Estimates for ideal, clean interfaces

Compound & Theory & Remark & Result \\
\hline
orthorhombic Hf3AlN (001) deposited on hexagonal neodymium (0001) & estimated r2SCAN+rVV10 & - & work of interfacial separation 2.44 J/m2 \\
P63/mmc Dy(0001) on I-42d CaGeN2(110) & estimated r2SCAN+rVV10 & this method failed a lab check: work of separation & work of interfacial separation 2.49 J/m2 \\
P312 SrGeTeO6(11-22) on R-3m Sb2Te3(0001) & estimated r2SCAN+rVV10 & - & work of interfacial separation 0.32 J/m2 \\
α-Ge3N4 (10-10) deposited on orthorhombic rhodium(III) sulfide (001) & estimated r2SCAN+rVV10 & - & work of interfacial separation 1.92 J/m2 \\
P6/mmm YSi2(10-10) on P63/mmc CrSb(10-10) & estimated r2SCAN+rVV10 & - & work of interfacial separation 1.5 J/m2 \\
hexagonal cadmium (10-10) deposited on titanium dioxide (101) (P42/mnm) & estimated r2SCAN+rVV10 & this method failed a lab check: work of separation & work of interfacial separation 0.67 J/m2 \\
B1 thorium monoselenide (100) deposited on hexagonal carbon (0001) & estimated r2SCAN+rVV10 & - & work of interfacial separation 0.37 J/m2 \\
cubic trivanadium silicide (110) deposited on cubic lanthanum dihydride (110) & estimated r2SCAN+rVV10 & - & work of interfacial separation 2.22 J/m2 \\
ferroelectric orthorhombic hafnium oxide (210) deposited on foordite tin niobate (100) & estimated r2SCAN+rVV10 & - & work of interfacial separation 1 J/m2 \\
NaCl-type protactinium nitride (111) deposited on tetragonal Ti5Si4 (100) & estimated r2SCAN+rVV10 & - & work of interfacial separation 3.21 J/m2 \\
cubic TiIr3 (111) deposited on B2 thorium monotelluride (110) & estimated r2SCAN+rVV10 & - & work of interfacial separation 3.24 J/m2 \\
cubic Cu3VS4 (110) deposited on rhombohedral neodymium aluminate (10-14) & estimated r2SCAN+rVV10 & - & work of interfacial separation 0.97 J/m2 \\
Ga(010) on Sr-ended SrMoO3(001) (cubic perovskite structure) & estimated r2SCAN+rVV10 & this method has passed no lab check, and failed one on pairs that react & work of separation (WoS) 1.1 J/m2 \\
orthorhombic ruthenium diboride (100) deposited on tetragonal NbPd3 (101) & estimated r2SCAN+rVV10 & - & work of interfacial separation 4.97 J/m2 \\
P4/mmm FePt(001) on Cmcm NiB(010) & estimated r2SCAN+rVV10 & - & work of interfacial separation 4.23 J/m2 \\
tetragonal CoPt (001) deposited on cubic aluminum arsenide (100) & estimated r2SCAN+rVV10 & this method failed a lab check: work of separation & work of interfacial separation 3.05 J/m2 \\